Task: estimate the ML-r²SCAN+rVV10 result for Cd(IO3)2 [P21].
Answer: effective mass of electrons 1.64 m₀

Task: estimate the ML-r2SCAN result for CsLi2Ag3P2 [R-3m].
Answer: effective hole mass 0.43 m₀

Q: What does ML-r2SCAN give for amorphous SiO2/HfO2 with a mixed-oxide dipole layer (75% Sc, 25% Sr) (remark: a learned potential made the glass; this method failed a lab check; the HfO2 is largely crystalline)?
A: The Vth change is -0.453 V.

Task: estimate the ML-r²SCAN+rVV10 result for the Po–Mg antisite pair in Mg3CdPo4 [P-43m] (charge: 0).
Answer: close anti-site pair energy 4.03 eV

Task: estimate the ML-r2SCAN result for amorphous SiO2/HfO2 with a mixed-oxide dipole layer (75% Lu, 25% Y) (remark: a learned potential made the glass; this method failed a lab check; the HfO2 is largely crystalline).
Answer: Vth change -0.270 V

Q: What does ML-r2SCAN give for Ba2La2Mg2TiWO12 [P-3m1]?
A: The total (electronic + ionic) dielectric constant is 36.9.

Task: estimate the ML-r2SCAN result for amorphous 55SnO2-39.2CaO-5.8In2O3 (mol%) (remark: a learned potential made the glass).
Answer: static relative permittivity ε_r 14.0

Task: estimate the ML-r²SCAN+rVV10 result for the Ga2AsP(100) [P-4m2] [zincblende (110)]/Sr4As2O(001) [I4/mmm] interface (remark: this method failed a lab check).
Answer: separation work 0.69 J/m²

Q: What does ML-r²SCAN+D3 give for amorphous Ga21Sb11Te68 (remark: a learned potential made the glass)?
A: The per-atom formation energy is -0.12 eV per atom.

Q: What does ML-r²SCAN+rVV10 with HSE06 band edges give for P-3m1 Pr2O3(01-11) on P63/mmc K3Sb(10-11) (remark: 4f levels left out)?
A: The VBO (Pr2O3 relative to K3Sb) is -2.95 eV.

Task: estimate the ML-r²SCAN+U+rVV10 result for the (100) facet of Cs2Y2Ti3O10 [C2/c].
Answer: IP 2.81 eV

Q: What does ML-r²SCAN+rVV10 with HSE06 band edges give for a film of In(101) on YAlO3(100) (orthorhombic perovskite structure)?
A: The Schottky barrier Φ_n is 2.94 eV.

Q: What does ML-HSE06 give for interstitial C in C11H8IN3O [P-1] (remark: further charges may be stable)?
A: The E(0/−) - E_VBM is 2.36 eV.

Task: estimate the ML-r²SCAN+rVV10 result for the MgV2O6(10-1) [C2/m]/ZrS2(0001) [P-3m1] interface (remark: this method failed a lab check).
Answer: separation work 0.23 J/m²

Task: estimate the ML-HSE06 result for Na2Ca3PuS6 [P-3].
Answer: estimated band-gap energy 1.89 eV

Q: What does ML-r²SCAN+rVV10 give for RaIn4Se7 [Pbam]?
A: The effective mass of electrons is 0.201 m₀.

Task: estimate the ML model of a learned potential result for amorphous 38.9Sc2O3-61.1SiO2 (mol%).
Answer: specific mass 3.10 g cm⁻³

Task: estimate the ML-r²SCAN+rVV10 result for 1L arsenene on a NiSi2(111) electrode.
Answer: work per unit area to rigidly separate the interface 0.73 J/m²

Q: What does ML-r²SCAN, quasi-harmonic to first order give for LiAgPdF6 [P2/c]?
A: The direction-averaged linear expansion coefficient α_L(300 K) computed with the r2SCAN functional is 22.0 ppm/°C.

Q: What does ML-r2SCAN give for Zr4Fe6CoAl [P-3m1]?
A: The ω_p is 2.12 eV.

Q: What does ML-r²SCAN+rVV10 with HSE06 band edges give for BaMg2Bi2(0001) [P-3m1] covered by FePt(100) [P4/mmm] (remark: this method failed a lab check)?
A: The Schottky barrier Φ_n is 0.37 eV.

Q: What does ML-r²SCAN+U give for Sr23Gd2Ge3O32 [P2/m]?
A: The shear modulus G is 51 GPa.

Q: What does ML-HSE06+SOC give for the MgS1−xSex (x = 0.5625)/InxGa1−xP (x = 0.875) heterojunction, pseudomorphic on GaAs0.625Sb0.375(110) (remark: this method failed a lab check)?
A: The VBO (MgS0.4375Se0.5625 relative to In0.875Ga0.125P) is -1.63 eV.

Task: estimate the ML-r2SCAN result for Tl in the W matrix (T = 600 K).
Answer: GB segregation free energy -1.89 eV